These calculated values have been blurred a little, so none is exact.

For the ZrSiO4(110)/SiO2(101) (I-42d) heterojunction, approximate r2SCAN+rVV10 with HSE06 band edges gives the conduction offset (film less substrate) as about -1.57 eV.
Question: For a defect pair of hydrogen at an interstitial site and a scandium vacancy defect in cubic Sc2O3, what is the binding energy (positive if they attract) (between neutral defects) in approximate hybrid DFT (HSE06)? Answer: 4.8 eV.
For the In0.5Ga0.5P-on-GaAs(001) heterointerface, approximate hybrid DFT (HSE06) gives the conduction band offset (In0.5Ga0.5P less GaAs) as about 0.1 eV.
The approximate DFT (r2SCAN) energy relative to the main interface site (in place of Ga, in the fourth atomic layer of In0.5Ga0.5P) for B in place of Al, Ga or In at the interface of In0.5Al0.5P on In0.5Ga0.5P(001) (1.55×10¹⁴ per cm²) is about 0.03 eV.
For C in place of As at the interface of In0.25Ga0.75As on GaAs(001) (1.56×10¹⁴ per cm²), the segregation energy (from the interior of In0.25Ga0.75As) expected from approximate hybrid DFT (HSE06) is 0.06 eV.
Estimated migration barrier (within the (0 0 1) plane) for Ti migration by the vacancy mechanism in GaN (P63mc, wurtzite, on Ga's site, paired with a vacancy of Ga, charge -2) (approximate DFT (r2SCAN)): 2.29 eV.
Q: What is the approximate r2SCAN+rVV10 work of separation for tetragonal GeO2(100) deposited on MgF2(101)? A: about 2.0 J/m².
Applied to the YScO3/CaTi0.75Ge0.25O3 interface, coherently strained to (001)-oriented SrTiO3 (remark: this method failed a lab check: barrier for electrons), approximate dielectric-dependent hybrid + SOC gives the electron barrier from the first layer into the second as about -2.6 eV.
Note that the approximate r2SCAN+rVV10 with HSE06 band edges valence offset (film less substrate) for the rhombohedral Ga2O3(01-12)/ZnGeN2(010) heterojunction is -1.15 eV.
The approximate DFT (r2SCAN) data give the transition level above valence band (-2/-3) for a defect pair of a molybdenum vacancy defect and substitutional chlorine on the sulfur site in molybdenite (MoS2) (P63/mmc) (remark: Cl_S–v_Mo(-3) may not be converged) as about 1.63 eV.
Our approximate HSE06 (Ansatz, on a learned potential's structure, mesh ang: 24) estimate of the segregation energy per defect for a Σ19(331) boundary in iridium with oxygen occupying interstitial position 1 is about -2.43 eV.
With approximate DFT (r2SCAN), the activation energy of diffusion for vacancy-mediated zinc diffusion on the cobalt sublattice in hcp Co is about 3.02 eV.
Method: approximate DFT (r2SCAN); property: segregation energy (from the interior of InP); structure: the Be-for-Al or Be-for-In substitution at the heterointerface of In0.5Al0.5As on (001)-oriented InP (1.43×10¹⁴ per cm²); value: about -0.1 eV.
Method: approximate hybrid DFT (HSE06); property: segregation energy (from the interior of Si0.25Ge0.75); structure: Ge on (001)-oriented Si0.25Ge0.75 with In occupying Ge or Si lattice sites at the interface (1.59×10¹⁴ per cm²) (remark: the alloy is an ordered stand-in); value: -0.1 eV.
